These calculated values have been blurred a little, so none is exact

According to approximate HSE06, the V_O defect and the Lu-on-Hf substitution on neighbouring sites in monoclinic HfO2 has a binding energy (positive if they attract) (Lu_Hf(-1) + v_O(0) → Lu_Hf–v_O(-1)) of 0.16 eV.
At the approximate r2SCAN level, Ga in interstitial configuration, q = +3 in ZrO2 (monoclinic) shows a diffusion barrier (within the (1 0 0) plane) of 2.15 eV.
At the approximate r2SCAN level, migration of interstitial Pt in GaP in F-43m (zinc-blende, charge 0) shows a diffusion barrier (in all three dimensions) of 1.04 eV.
At the approximate HSE06 level, C on Al's site next to La on Al's site in α-Al2O3 (remark: C_Al–La_Al(-3) has rearranged away from the named sites; C_Al–La_Al(-4) has rearranged away from the named sites; the host may rearrange around C_Al–La_Al(-4); C_Al–La_Al(-4) may not be converged) shows a position of the -3/-4 level above the VBM of 6.99 eV.
According to approximate HSE06, a complex of B at a Si site and C in place of one N atom in sinoite (Si2N2O) (remark: B_Si–C_N(+2) has rearranged away from the named sites; the host may rearrange around B_Si–C_N(+2); B_Si–C_N can rearrange into a lower defect) has a complex binding energy, B_Si(+1) + C_N(+1) → B_Si–C_N(+2) of 1.83 eV.
According to approximate r2SCAN, interstitial Br in charge state +1 in diamond has a diffusion barrier (in all three dimensions) of 5.63 eV.
According to approximate HSE06, Sn substituting for Si next to Te on the Si site in diamond cubic Si has a transition level above valence band (+1/0) of 1.29 eV.
According to approximate HSE06, a vacancy left by a missing Ga atom adjacent to B at a site normally held by Ga in wurtzite GaN in P63mc (remark: B_Ga–v_Ga can rearrange into a lower defect) has a binding energy of the -2 complex of 0.4 eV.